ML estimates for real and hypothetical materials (not first-principles results)

We ran ML-r2SCAN on AuMn53 (P4/m) and found that its largest atom-resolved magnetic moment is 4.0 Bohr magnetons.

We ran ML-r2SCAN on Ru2CoO5 (C2/c) and found that its largest atom-resolved magnetic moment is 2.34 Bohr magnetons.